{"formula": "AlZr₃Si₅", "sg": "Amm2, orthorhombic", "xc": "ML-r2SCAN meta-GGA", "estimated band gap E_g [eV]": 0.00}
{"formula": "SrAu2Bi", "sg": "Fm-3m", "case": "Au and Sr on each other's sites, charge: 0", "xc": "ML-r2SCAN meta-GGA", "swap energy ΔE_swap for two nearby atoms [eV]": 1.43}